Task: estimate the ML-DFT-r2SCAN result for PbF3 (space group C222).
Answer: bulk modulus K 44 GPa

Q: What does ML-r2SCAN+rVV10 give for ReMnAl3 (space group R-3)?
A: The bulk modulus K is 147 GPa.

Q: What does ML-DFT-r2SCAN give for TlLaO3 (space group Ibca)?
A: The bulk modulus K is 117 GPa.

Task: estimate the ML-DFT-r2SCAN result for BeFe2Si3Ni3 (space group R-3m).
Answer: bulk modulus K 187 GPa

Q: What does ML-r2SCAN+rVV10 give for Sr2TeSe (space group Pmmn)?
A: The bulk modulus K is 40 GPa.

Task: estimate the ML-DFT-r2SCAN result for ThOS (space group P4/nmm).
Answer: bulk modulus K 143 GPa

Task: estimate the ML-DFT-r2SCAN result for VFeCoGa (space group F-43m).
Answer: bulk modulus K 174 GPa

Task: estimate the ML-DFT-r2SCAN result for ScAu4Si2 (space group P42/mnm).
Answer: bulk modulus K 134 GPa

Task: estimate the ML-DFT-r2SCAN result for MgWMoN4 (space group R3m).
Answer: bulk modulus K 303 GPa

Q: What does ML-DFT-r2SCAN give for Zn2GaTaN4 (space group Pnma)?
A: The bulk modulus K is 163 GPa.

Q: What does ML-DFT-r2SCAN give for CaTiO3 (space group R3c)?
A: The bulk modulus K is 161 GPa.

Task: estimate the ML-DFT-r2SCAN result for Ti4VZn (space group C2/m).
Answer: bulk modulus K 111 GPa

Task: estimate the ML-DFT-r2SCAN result for TaMo2Ga2 (space group Pm).
Answer: bulk modulus K 200 GPa

Q: What does ML-r2SCAN+U give for Ca16Ga15AsO48 (space group P-1)?
A: The bulk modulus K is 170 GPa.

Task: estimate the ML-DFT-r2SCAN result for Sc3O2S (space group Immm).
Answer: bulk modulus K 147 GPa

Q: What does ML-DFT-r2SCAN give for CsLi5Nb6O12 (space group I-4c2)?
A: The bulk modulus K is 146 GPa.

Q: What does ML-DFT-r2SCAN give for VNi3Bi8Mo8Au (space group R-3)?
A: The bulk modulus K is 87 GPa.

Task: estimate the ML-r2SCAN+rVV10 result for MgCdSe2 (space group Pna2_1).
Answer: bulk modulus K 52 GPa

Q: What does ML-DFT-r2SCAN give for La6P2O (space group P2_1/c)?
A: The bulk modulus K is 50 GPa.

Task: estimate the ML-r2SCAN+rVV10 result for Li2Y2Hg3 (space group I4/mmm).
Answer: bulk modulus K 51 GPa

Q: What does ML-DFT-r2SCAN give for Mg2NbPt3Sb3 (space group Cc)?
A: The bulk modulus K is 122 GPa.

Task: estimate the ML-DFT-r2SCAN result for LaY2GaAl3Si2 (space group Amm2).
Answer: bulk modulus K 81 GPa

Q: What does ML-DFT-r2SCAN give for Nb5SiAs2 (space group P-1)?
A: The bulk modulus K is 187 GPa.

Task: estimate the ML-r2SCAN+rVV10 result for Pb2Sc5Ti2N6 (space group P63/mmc).
Answer: bulk modulus K 145 GPa